Properties predicted by machine learning for real and hypothetical materials (not first-principles results).

Hf2MnCuIr (C2/m)
functional: ML-r2SCAN meta-GGA
plasma frequency: 2.54 eV